Neural-network predictions for real and hypothetical materials.

When the Ta impurity in Ru at T = 400 K is calculated with ML-DFT-r2SCAN, the grain boundary segregation free energy is -0.26 eV.

When the K impurity in Ti at T = 600 K is calculated with ML-DFT-r2SCAN, the grain boundary segregation free energy is -0.52 eV.

When Sr in hcp Co at 750 K is calculated with ML-DFT-r2SCAN, the grain boundary segregation free energy is -1.85 eV.

When Rh in Cu at 900 K is calculated with ML-DFT-r2SCAN, the grain boundary segregation free energy is -0.13 eV.

We ran ML-DFT-r2SCAN on the Tc impurity in Mo at T = 900 K and found that its grain boundary segregation free energy is -0.34 eV.

When Cr in hcp Co at 700 K is calculated with ML-DFT-r2SCAN, the grain boundary segregation free energy is -0.17 eV.

When the Zn impurity in W at T = 550 K is calculated with ML-DFT-r2SCAN, the grain boundary segregation free energy is -0.92 eV.

When the O impurity in Pt at T = 900 K is calculated with ML-DFT-r2SCAN, the grain boundary segregation free energy is -0.46 eV.

When the Cr impurity in Pt at T = 800 K is calculated with ML-DFT-r2SCAN, the grain boundary segregation free energy is 0.08 eV.

When the Na impurity in Al at T = 450 K is calculated with ML-DFT-r2SCAN, the grain boundary segregation free energy is -0.84 eV.

When the Br impurity in Mo at T = 550 K is calculated with ML-DFT-r2SCAN, the grain boundary segregation free energy is -1.76 eV.

When the B impurity in W at T = 800 K is calculated with ML-DFT-r2SCAN, the grain boundary segregation free energy is -3.40 eV.

We ran ML-DFT-r2SCAN on the Re impurity in Mo at T = 550 K and found that its grain boundary segregation free energy is -0.32 eV.

We ran ML-DFT-r2SCAN on the Na impurity in Ag at T = 800 K and found that its grain boundary segregation free energy is -0.24 eV.

When the F impurity in Au at T = 550 K is calculated with ML-DFT-r2SCAN, the grain boundary segregation free energy is -0.46 eV.

When the Li impurity in Ru at T = 400 K is calculated with ML-DFT-r2SCAN, the grain boundary segregation free energy is -0.53 eV.

We ran ML-DFT-r2SCAN on the Ta impurity in Rh at T = 850 K and found that its grain boundary segregation free energy is -0.18 eV.

When the Sn impurity in Al at T = 450 K is calculated with ML-DFT-r2SCAN, the grain boundary segregation free energy is -0.67 eV.

When the Hf impurity in HCP Co at T = 500 K is calculated with ML-DFT-r2SCAN, the grain boundary segregation free energy is -0.69 eV.

When the Sc impurity in Cu at T = 750 K is calculated with ML-DFT-r2SCAN, the grain boundary segregation free energy is -0.79 eV.

When the Zr impurity in Ru at T = 550 K is calculated with ML-DFT-r2SCAN, the grain boundary segregation free energy is -0.65 eV.

We ran ML-DFT-r2SCAN on the Hg impurity in Ag at T = 700 K and found that its grain boundary segregation free energy is -0.13 eV.

When the Os impurity in Pd at T = 700 K is calculated with ML-DFT-r2SCAN, the grain boundary segregation free energy is -0.19 eV.

When the Pd impurity in HCP Co at T = 400 K is calculated with ML-DFT-r2SCAN, the grain boundary segregation free energy is -0.27 eV.

When the O impurity in Ag at T = 600 K is calculated with ML-DFT-r2SCAN, the grain boundary segregation free energy is -0.36 eV.

When Ca in Ru at 650 K is calculated with ML-DFT-r2SCAN, the grain boundary segregation free energy is -1.15 eV.

When Pt in Al at 550 K is calculated with ML-DFT-r2SCAN, the grain boundary segregation free energy is -0.57 eV.

When the Ni impurity in Ru at T = 550 K is calculated with ML-DFT-r2SCAN, the grain boundary segregation free energy is -0.38 eV.

We ran ML-DFT-r2SCAN on the O impurity in Al at T = 550 K and found that its grain boundary segregation free energy is -0.33 eV.

We ran ML-DFT-r2SCAN on the C impurity in Pd at T = 750 K and found that its grain boundary segregation free energy is -0.22 eV.

We ran ML-DFT-r2SCAN on the As impurity in W at T = 750 K and found that its grain boundary segregation free energy is -1.84 eV.

When the In impurity in Ru at T = 450 K is calculated with ML-DFT-r2SCAN, the grain boundary segregation free energy is -0.75 eV.